LiTa8BeSiGe in P63/mmc
functional: ML-DFT (r2SCAN)
B0: 184 GPa

Y2PdPt3Si4 in Pmm2
functional: ML-DFT (r2SCAN)
B0: 161 GPa

Y4GaMg5 in P4/mmm
functional: ML-DFT (r2SCAN)
B0: 47 GPa

Sr2NiIr3Ge4 in P-4m2
functional: ML-DFT (r2SCAN)
B0: 124 GPa